Task: estimate the ML-r2SCAN+D3 result for amorphous Ge23Ga17Si8Se52 (remark: a learned potential made the glass).
Answer: estimated gap without tail states 1.7 eV

Task: estimate the ML-r2SCAN+D3 result for non-crystalline Ge–Si–S (19 at.% Ge, 19 at.% Si and 62 at.% S) (remark: a learned potential made the glass).
Answer: estimated gap without tail states 2.5 eV

Task: estimate the ML-HSE06 result for amorphous Ga22Ge11Se67 (remark: a learned potential made the glass).
Answer: estimated gap without tail states 2.2 eV

Task: estimate the ML-r2SCAN result for non-crystalline Y-Si-Mg-O-N (cation ratio Y:Si:Mg = 43:37:20, N/(N+O) = 0.27) (remark: a learned potential made the glass).
Answer: estimated gap with tail states 3.3 eV

Task: estimate the ML-HSE06 result for amorphous As63Ta37 oxynitride with 7% N (remark: a learned potential made the glass).
Answer: estimated gap with tail states 3.9 eV

Q: What does ML-r2SCAN give for non-crystalline Ge-Mg-La-O-N (cation ratio Ge:Mg:La = 46:44:10, N/(N+O) = 0.08) (remark: a learned potential made the glass)?
A: The estimated gap with tail states is 3.2 eV.

Task: estimate the ML-HSE06 result for non-crystalline Si–As–S (8 at.% Si, 26 at.% As and 66 at.% S) (remark: a learned potential made the glass).
Answer: estimated gap without tail states 3.0 eV

Task: estimate the ML-r2SCAN result for non-crystalline SiTaScOx (Si:Ta:Sc = 51:26:23) (remark: a learned potential made the glass).
Answer: estimated gap with tail states 4.0 eV

Task: estimate the ML-HSE06 result for non-crystalline SiSrMgOx (Si:Sr:Mg = 55:40:5) (remark: a learned potential made the glass).
Answer: estimated gap with tail states 5.4 eV

Q: What does ML-HSE06 give for non-crystalline Ge–Si–Se (39 at.% Ge, 20 at.% Si and 41 at.% Se) (remark: a learned potential made the glass)?
A: The estimated gap without tail states is 1.8 eV.

Q: What does ML-HSE06 give for non-crystalline Si–Te–Se (8 at.% Si, 78 at.% Te and 14 at.% Se) (remark: a learned potential made the glass)?
A: The estimated gap without tail states is 1.3 eV.

Q: What does ML-r2SCAN give for non-crystalline SiAlLaOx (Si:Al:La = 64:33:3) (remark: a learned potential made the glass)?
A: The estimated gap with tail states is 4.5 eV.

Q: What does ML-r2SCAN give for amorphous Ti52Gd34Si14 oxide (remark: a learned potential made the glass)?
A: The estimated gap with tail states is 3.2 eV.

Task: estimate the ML-HSE06 result for non-crystalline Si–Se–S (40 at.% Si, 45 at.% Se and 15 at.% S) (remark: a learned potential made the glass).
Answer: estimated gap without tail states 2.9 eV

Q: What does ML-HSE06 give for non-crystalline Al-Te-O-N (cation ratio Al:Te = 53:47, N/(N+O) = 0.29) (remark: a learned potential made the glass)?
A: The estimated gap with tail states is 3.0 eV.

Task: estimate the ML-r2SCAN result for amorphous Se oxynitride with 37% N (remark: a learned potential made the glass).
Answer: estimated gap with tail states 2.2 eV

Q: What does ML-HSE06 give for non-crystalline Si-Y-Sc-O-N (cation ratio Si:Y:Sc = 82:13:5, N/(N+O) = 0.07) (remark: a learned potential made the glass)?
A: The estimated gap with tail states is 5.2 eV.

Q: What does ML-r2SCAN give for non-crystalline SiTaMgOx (Si:Ta:Mg = 65:25:10) (remark: a learned potential made the glass)?
A: The estimated gap with tail states is 3.8 eV.

Q: What does ML-HSE06 give for amorphous Ti46La29As25 oxynitride with 40% N (remark: a learned potential made the glass)?
A: The estimated gap with tail states is 3.2 eV.

Task: estimate the ML-HSE06 result for amorphous Si94Sr6 oxynitride with 22% N (remark: a learned potential made the glass).
Answer: estimated gap with tail states 4.6 eV

Task: estimate the ML-HSE06 result for non-crystalline Si-Ta-Al-O-N (cation ratio Si:Ta:Al = 55:41:4, N/(N+O) = 0.17) (remark: a learned potential made the glass).
Answer: estimated gap with tail states 3.7 eV

Task: estimate the ML-r2SCAN+D3 result for non-crystalline As–Te–Se (33 at.% As, 21 at.% Te and 46 at.% Se) (remark: a learned potential made the glass).
Answer: estimated gap without tail states 1.4 eV

Q: What does ML-r2SCAN+D3 give for non-crystalline Ge–Si–Te (38 at.% Ge, 19 at.% Si and 43 at.% Te) (remark: a learned potential made the glass)?
A: The estimated gap without tail states is 1.1 eV.

Task: estimate the ML-HSE06 result for non-crystalline Si-Mg-O-N (cation ratio Si:Mg = 76:24, N/(N+O) = 0.2) (remark: a learned potential made the glass).
Answer: estimated gap with tail states 4.6 eV

Task: estimate the ML-r2SCAN result for non-crystalline SiYAlOx (Si:Y:Al = 72:20:8) (remark: a learned potential made the glass).
Answer: estimated gap with tail states 4.8 eV

Task: estimate the ML-HSE06 result for amorphous Si86Mg14 oxynitride with 23% N (remark: a learned potential made the glass).
Answer: estimated gap with tail states 4.7 eV

Q: What does ML-r2SCAN give for non-crystalline TeScOx (Te:Sc = 69:31) (remark: a learned potential made the glass)?
A: The estimated gap with tail states is 2.6 eV.

Task: estimate the ML-HSE06 result for non-crystalline Si–Sb–Te (18 at.% Si, 6 at.% Sb and 76 at.% Te) (remark: a learned potential made the glass).
Answer: estimated gap without tail states 1.5 eV

Q: What does ML-HSE06 give for non-crystalline Ge–As–Sb–S (4 at.% Ge, 16 at.% As, 7 at.% Sb and 73 at.% S) (remark: a learned potential made the glass)?
A: The estimated gap without tail states is 2.6 eV.

Q: What does ML-HSE06 give for non-crystalline Si-Al-Sr-O-N (cation ratio Si:Al:Sr = 53:36:11, N/(N+O) = 0.4) (remark: a learned potential made the glass)?
A: The estimated gap with tail states is 4.3 eV.

Task: estimate the ML-HSE06 result for amorphous As28Ge21S40Se11 (remark: a learned potential made the glass).
Answer: estimated gap without tail states 2.4 eV

Q: What does ML-r2SCAN+D3 give for non-crystalline Ge–Si–As–Te (18 at.% Ge, 7 at.% Si, 14 at.% As and 61 at.% Te) (remark: a learned potential made the glass)?
A: The estimated gap without tail states is 1.0 eV.